Compound  Space group  Method  Bulk modulus [GPa]
Ac2O2(CN2)  No. 164  ML-r²SCAN  98
Tc3Sb2O4  No. 42  ML-r2SCAN+rVV10  113
BaSrZnGa  No. 63  ML-r2SCAN+rVV10  24.6
Si8Te3O  No. 129  ML-r²SCAN  37.3
Sc2IrAuGa4  No. 38  ML-r²SCAN  125
TaRu3C  No. 44  ML-r²SCAN  308
ZrPt2Zn  Fm-3m  ML-r²SCAN  180
ordered Ba0.4Ca0.6AgAu4  No. 119  ML-r²SCAN  94
Tl4ScGa3S8  No. 9  ML-r²SCAN  26.7
NaCo5GeIr3Pt3  No. 166  ML-r²SCAN  131
Ru3PdAl4  R-3m  ML-r²SCAN  212
CaAu3P  No. 63  ML-r²SCAN  92